Read every value below as a machine-learned estimate of what the stated method would give, not as a calculation or measurement. Some random noise has been added.

Here the pairing energy (neutral pair from neutral constituents, isolated defects minus complex) for the oxygen vacancy complexed with tungsten in an interstitial position (V_O–W_i) in m-HfO2 is given by ML-predicted HSE06 as 1.5 eV.
According to ML-predicted HSE06, the binding energy E_b for neutral defects (isolated defects minus complex) for Sb_O–Al_i in hexagonal lanthanum oxide (P-3m1) equals about 3.7 eV.
We consider a N interstitial defect complexed with a W interstitial defect in zincblende AlAs, for which the ML-predicted HSE06 binding energy E_b (neutral defects, positive means attraction) is 2.2 eV.
What does ML-predicted HSE06 give for the binding energy (positive if they attract) (between neutral defects) of S on O's site next to interstitial Li in ZrSiO4 (I41/amd)? about 0.3 eV.
For a system consisting of the Fe_{Zn}–In_{Zn} complex in ZnSe (zinc selenide), the ML-predicted HSE06 binding energy (positive if they attract) (between neutral defects) is 1.50 eV.
Modelling a Hf interstitial neighboring a Cr interstitial in GaSb with ML-predicted HSE06, one finds that the Eb (isolated defects minus complex) for neutral defects is 1.51 eV.
